Estimated by a model fitted to DFT

| Formula | Space group | System | Functional | Result |
|---|---|---|---|---|
| AlN | - | gallium on the aluminum site next to an interstitial hydrogen atom | ML-predicted HSE06 | binding energy (positive if they attract) (Ga_Al(0) + H_i(+1) → Ga_Al–H_i(+1)) 0.16 eV |
| low quartz (SiO2) | - | sodium on the silicon site next to phosphorus on the silicon site | surrogate HSE06 | binding energy (positive if they attract) (Na_Si(-2) + P_Si(+1) → Na_Si–P_Si(-1)) 2.65 eV |
| ZnO | - | fluorine on the oxygen site next to lanthanum on the zinc site | ML-estimated HSE06 | binding energy (positive if they attract) (F_O(+1) + La_Zn(+1) + 2 e⁻ → F_O–La_Zn(0)) -0.38 eV |
| bixbyite In2O3 | Ia-3 | F on O's site next to Si on O's site | surrogate HSE06 | binding energy (positive if they attract) (Fermi level at the conduction band's bottom) 0.62 eV |